Surrogate-model predictions

According to surrogate HSE06 hybrid DFT, the As(O)-O(Hf) associate in ferroelectric orthorhombic HfO2 has a binding energy Eb for As(O)^- + O(Hf)^2- -> (As(O)–O(Hf))^3- (energy released on pairing) of 1.97 eV.

At the estimated HSE06 hybrid DFT level, the Cd(Ga)-Sn(Ga) associate in monoclinic Ga2O3 shows a binding energy Eb for Fermi level in the middle of the gap (energy released on pairing) of 0.45 eV.

According to estimated HSE06 hybrid DFT, As on Al's site next to interstitial H in α-Al2O3 (R-3c) has a binding energy Eb for As(Al)^2- + H(i)^- -> (As(Al)–H(i))^3- (energy released on pairing) of 0.28 eV.

According to ML-HSE06 hybrid DFT, the P(Al)-Si(Al) associate in AlN has a binding energy Eb for P(Al)^0 + Si(Al)^+ -> (P(Al)–Si(Al))^+ (energy released on pairing) of 0.39 eV.